ML-r²SCAN predicts that Ca<sub>13</sub>Sr<sub>2</sub> [P-1] has an elastic stiffness C11 of 29 GPa. ML-r²SCAN predicts that Ti<sub>7</sub>As<sub>3</sub>C<sub>2</sub> [Cmmm] has an elastic stiffness C11 of 284 GPa. ML-r²SCAN predicts that Fe<sub>3</sub>Co<sub>3</sub>Ir<sub>2</sub>Pd<sub>8</sub> [Immm] has an elastic stiffness C11 of 284 GPa. ML-r²SCAN gives InGaNi<sub>21</sub>B<sub>6</sub> [P2] an elastic stiffness C11 of 348 GPa. ML-r²SCAN predicts that Sr<sub>5</sub>Y<sub>6</sub>Mg<sub>9</sub>Ag<sub>10</sub> [R3m] has an elastic stiffness C11 of 66 GPa. ML-r2SCAN+U gives Ba<sub>18</sub>Sr<sub>5</sub>U<sub>2</sub>Ni<sub>6</sub>O<sub>34</sub> [P1] an elastic stiffness C11 of 137 GPa. ML-r2SCAN+rVV10 gives La<sub>6</sub>CuSb<sub>2</sub> [Im-3] an elastic stiffness C11 of 73 GPa. ML-r²SCAN gives Zn<sub>6</sub>Cu<sub>5</sub> [Pnma] an elastic stiffness C11 of 183 GPa. ML-r²SCAN gives Zr<sub>3</sub>(AsO<sub>4</sub>)<sub>4</sub>(O<sub>2</sub>)<sub>2</sub> [P-1] an elastic stiffness C11 of 77 GPa. ML-r²SCAN gives InZnPd [Pm-3m] an elastic stiffness C11 of 119 GPa. ML-r2SCAN+rVV10 gives CaNiF<sub>8</sub> [P2<sub>1</sub>/m] an elastic stiffness C11 of 62 GPa. ML-r²SCAN predicts that LaPt2AuSi [P4/nmm] has an elastic stiffness C11 of 189 GPa. ML-r2SCAN+rVV10 predicts that SeOF<sub>2</sub> (seleninyl difluoride) [Pca2<sub>1</sub>] has an elastic stiffness C11 of 27 GPa. ML-r²SCAN gives Ta<sub>15</sub>Al<sub>16</sub>V<sub>5</sub> [I4/mmm] an elastic stiffness C11 of 288 GPa. ML-r²SCAN predicts that Ti<sub>5</sub>Cu<sub>2</sub>Pt [I4/mmm] has an elastic stiffness C11 of 212 GPa. ML-r²SCAN predicts that Y<sub>3</sub>Cu<sub>6</sub>Ga<sub>5</sub> [Immm] has an elastic stiffness C11 of 171 GPa. ML-r²SCAN predicts that Y<sub>2</sub>PtAuZn<sub>4</sub> [Amm2] has an elastic stiffness C11 of 129 GPa. ML-r2SCAN+rVV10 gives InSe<sub>3</sub> [P2<sub>1</sub>/c] an elastic stiffness C11 of 38 GPa. ML-r²SCAN predicts that Sc5CoIn4 [P4/mmm] has an elastic stiffness C11 of 120 GPa. ML-r2SCAN+U predicts that NaCrV<sub>4</sub>O<sub>12</sub> [P-1] has an elastic stiffness C11 of 109 GPa. ML-r²SCAN gives Li<sub>10</sub>Ti<sub>12</sub>Cr<sub>6</sub>Co<sub>5</sub> [Pm] an elastic stiffness C11 of 126 GPa. ML-r²SCAN predicts that ZrSb2 [P4/nmm] has an elastic stiffness C11 of 148 GPa. ML-r2SCAN+rVV10 gives C<sub>7</sub>H<sub>4</sub>BSF<sub>3</sub>LiAg [P2<sub>1</sub>/c] an elastic stiffness C11 of 29 GPa. ML-r²SCAN predicts that Hf6AlGa7B7Mo8 [I4mm] has an elastic stiffness C11 of 373 GPa. ML-r²SCAN predicts that Ti(PO<sub>4</sub>)F [C2/c] has an elastic stiffness C11 of 156 GPa. ML-r²SCAN gives Mg4TaCo2SiSnIr3 [C2/m] an elastic stiffness C11 of 272 GPa. ML-r²SCAN predicts that Mg<sub>5</sub>Ru<sub>4</sub>In [P4/mmm] has an elastic stiffness C11 of 166 GPa. ML-r²SCAN gives LiZnFe<sub>3</sub>Co<sub>4</sub>Cu<sub>2</sub> [Im-3m] an elastic stiffness C11 of 204 GPa. ML-r²SCAN gives CsPt<sub>4</sub>CdB<sub>2</sub> [I-42m] an elastic stiffness C11 of 135 GPa. ML-r²SCAN gives BaTi<sub>3</sub>C<sub>2</sub>Te<sub>2</sub> [P3m1] an elastic stiffness C11 of 173 GPa. ML-r²SCAN predicts that Sm<sub>2</sub>SbTePtS [Pnma] has an elastic stiffness C11 of 124 GPa. ML-r²SCAN predicts that Y<sub>24</sub>AlCo<sub>10</sub>Sn [I4/mcm] has an elastic stiffness C11 of 93 GPa.